Surrogate-model predictions

With ML-estimated r²SCAN+rVV10, we obtain for a film of tetragonal MoSi2(110) on γ′-Cu3Al(100) an ideal work of separation of 3.46 J m⁻².
With ML-estimated r²SCAN+rVV10, we obtain for Ag(111) bonded to Re-terminated rhenium diboride-structured ReB2(0001) (remark: this method has passed no lab check, and failed one on pairs that react) an ideal work of separation of 2.98 J m⁻².
With ML-estimated r²SCAN+rVV10, we obtain for R-3m PtCoO2(0001) on P6/mmm ThIr5(0001) an ideal work of separation of 5.79 J m⁻².
Calculations on Pt(111) on TiAl-ended Ti3AlN(111) (antiperovskite structure) with ML-estimated r²SCAN+rVV10 (remark: this method has passed no lab check, and failed one on pairs that react) yield an ideal work of separation of 5.85 J m⁻².
With ML-estimated r²SCAN+rVV10, we obtain for a film of orthorhombic YCuS2(100) on cubic CsCl(110) an ideal work of separation of 0.37 J m⁻².
With ML-estimated r²SCAN+rVV10, we obtain for a film of orthorhombic PtSi(100) on α-Ga(001) an ideal work of separation of 2.08 J m⁻².
With ML-estimated r²SCAN+rVV10, we obtain for Pnma Ru4Si3(001) on P6/mmm CoSn(10-10) an ideal work of separation of 4.16 J m⁻².
With ML-estimated r²SCAN+rVV10, we obtain for Ag(001) on C(110) (diamond structure) (remark: this method failed its lab check) an ideal work of separation of 2.04 J m⁻².
With ML-estimated r²SCAN+rVV10, we obtain for a film of cubic Li3Sb(111) on cubic Na2S(111) an ideal work of separation of 0.71 J m⁻².
With ML-estimated r²SCAN+rVV10, we obtain for a film of cubic Pd13Te3(100) on hexagonal VP(10-10) an ideal work of separation of 2.88 J m⁻².
With ML-estimated r²SCAN+rVV10, we obtain for Ce(001) on C(001) (diamond structure) (remark: this method failed its lab check) an ideal work of separation of 3.81 J m⁻².
With ML-estimated r²SCAN+rVV10, we obtain for a film of rhombohedral B6As(10-11) on rock-salt NaI(100) an ideal work of separation of 0.41 J m⁻².